Estimated by a model fitted to DFT

{"formula": "In2O3", "sg": "Ia-3", "case": "diffusing Ga interstitials carrying total charge +1, bixbyite", "xc": "estimated r2SCAN", "activation energy for migration [eV]": 1.14}
{"formula": "β-Ga2O3", "case": "one H atom in an interstitial position paired with an extra N atom between lattice sites at nearest-neighbour distance", "xc": "surrogate HSE06", "binding energy, neutral complex from neutral partners [eV]": 2.8}
{"formula": "rutile SnO2", "case": "In_Sn-Cr_i complex", "xc": "surrogate HSE06", "remark": "shallow levels aren't counted", "thermodynamic charge transition level (+1/0) from the valence band [eV]": 2.75}
{"formula": "tetragonal SrTiO3", "sg": "I4/mcm", "case": "Br_O-Sb_Ti complex", "xc": "ML-HSE06", "association energy for Br_O(+3) + Sb_Ti(+1) → Br_O–Sb_Ti(+4) [eV]": -0.32}
{"formula": "HfZrO4", "sg": "Pc", "case": "Sc at a Zr site paired with an extra, interstitial Zr atom, an ordered alloy", "xc": "ML-HSE06", "remark": "shallow levels aren't counted", "ε(0/-1) above the valence band maximum [eV]": 4.62}
{"formula": "SiC", "case": "Mo on interstitial sites in charge state +4, 3C", "xc": "ML-predicted HSE06", "rate-limiting migration barrier [eV]": 3.24}
{"formula": "ferroelectric orthorhombic HfO2", "case": "Ca on Hf's site next to P on Hf's site", "xc": "ML-HSE06", "remark": "shallow levels aren't counted", "transition level above valence band (+1/-1) [eV]": 1.25}
{"formula": "zinc-blende AlAs", "sg": "F-43m", "case": "Hf at a site normally held by Al adjacent to an extra H atom between lattice sites", "xc": "ML-predicted HSE06", "binding energy (positive if they attract) (Hf_Al(+1) + H_i(-1) → Hf_Al–H_i(0)) [eV]": 0.89}
{"formula": "A-type La2O3", "case": "Fe on La's site next to a vacancy of La", "xc": "ML-predicted HSE06", "remark": "shallow levels aren't counted", "-3/-4 ionization level above the VBM [eV]": 3.13}
{"formula": "Si-I", "case": "Bi on Si's site next to Li on Si's site", "xc": "ML-estimated HSE06", "remark": "shallow levels aren't counted", "ε(+1/0) − E_V [eV]": 0.09}
{"formula": "AlN", "sg": "P63mc", "case": "0 state of mobile interstitial Ar, wurtzite", "xc": "ML-estimated HSE06", "migration barrier [eV]": 0.99}
{"formula": "wurtzite ZnO", "case": "La_Zn-Na_i pair", "xc": "surrogate HSE06", "charge-conserving binding energy for La_Zn(+1) + Na_i(+1) → La_Zn–Na_i(+2) [eV]": -0.39}
{"formula": "monoclinic ZrO2", "case": "first-neighbour pair formed by substitutional As on the Zr site and the Sn_Zr substitutional defect", "xc": "ML-HSE06", "charge-conserving binding energy for As_Zr(-1) + Sn_Zr(-2) → As_Zr–Sn_Zr(-3) [eV]": 0.01}
{"formula": "cubic GaAs", "case": "nearest-neighbour pair of the In-on-Ga substitution and one C atom in an interstitial position", "xc": "ML-predicted HSE06", "binding energy (positive if they attract) (between neutral defects) [eV]": 0.17}
{"formula": "zincblende zinc monosulfide", "sg": "F-43m", "case": "interstitial vanadium diffusion, q=+2", "xc": "ML-estimated HSE06", "migration barrier [eV]": 1.27}
{"formula": "sinoite (Si2N2O)", "case": "In on Si's site next to interstitial Be", "xc": "ML-estimated HSE06", "binding energy with pair and constituents neutral [eV]": 3.82}